Surrogate-model predictions

Task: estimate the ML-estimated HSE06 result for the (Ga_{O} + Ti_{In}) complex in bixbyite In2O3.
Answer: binding energy (positive if they attract) (between neutral defects) 1.41 eV